Estimates from a network trained on simulations for known or invented materials (not simulated directly)

- Rb7Na8TmTi7F46 (C2): ML-HSE06 hybrid DFT (remark: 4f levels left out) predicted band gap 6.74 eV
- Ir7Mo3O15(ClO4)(OH) (P1): ML-HSE06 hybrid DFT predicted band gap 0.56 eV
- Sr3Y4As4Se2S13 (Pbcn): ML-HSE06 hybrid DFT predicted band gap 2.25 eV
- Si2S3(CN2) (R32): ML-HSE06 hybrid DFT predicted band gap 4.03 eV